Estimates for ideal, clean interfaces

CaCO3(10-14) [R-3c] deposited on CaZnF4(001) [I41/a] was studied in surrogate r2SCAN+rVV10, where its work of separation W_sep equals 0.87 J/m^2.